formula  symmetry  theory  remark  result
LiClO4 (lithium perchlorate)  F-43m  ML-HSE06  -  density 1.64 g/cm³
NbTi3C4  Amm2  ML-r2SCAN  -  cohesive energy 7.31 eV/atom
MnSnCs2Cl6  I4/mmm  ML-r2SCANh  -  estimated least direct gap 3.12 eV
ReHgCl6  R-3  ML-r2SCAN+rVV10 shifted to the HSE06 gap  -  estimated onset above band gap 0.142 eV
AgScTe2O6  Pnma  ML-r2SCAN shifted to the HSE06 gap  -  Abbe number 25.6
Li3KGe3Te5  I4/m  ML-r2SCAN+D4  -  volume 28.5 Å³/atom
Er7Nb8VO32  C2  ML-r2SCAN  4f moments left out  largest atomic moment 1.48 μB
LaIn6Ba  Cmmm  ML-r2SCAN  -  interband ε2 (0.5 eV) 97
VAlAc2O6  P2_1/c  ML-r2SCAN+U  -  mean phonon frequency 333 cm-1
SrPtHf  Imma  ML-r2SCAN  -  states at the Fermi level 0.680 per eV per atom
Ba5Y10Sc18Au3  P1  ML-r2SCAN  -  transverse sound speed 2.09 km/s
LaBeSb2  P21/c  ML-optB86b-vdW  -  density 6.37 g/cm³
Bi4LiNa3Se8  R-3m  ML-r2SCAN  -  r2SCAN gap without the coupling 1.40 eV
Y8PdGa3S4  R-3m  ML-r2SCAN+rVV10  -  rms Fermi velocity 3.15 ×10⁵ m/s
Y4Co2Ga5  P2/m  ML-r2SCAN  -  Debye temperature 291 K
CrLiNaKH3Cl3  P-1  ML-r2SCAN + SOC  -  valence spin splitting coefficient α 0.0000 eV Å